| Crystal | Theory | Remark | Work of separation W_sep [J/m^2] |
|---|---|---|---|
| bilayer Cr3Ge4 | ML-r2SCAN+rVV10 | this method failed a lab check | 0.42 |
| bilayer Nb2O5 | ML-r2SCAN+rVV10 | this method failed a lab check | 0.44 |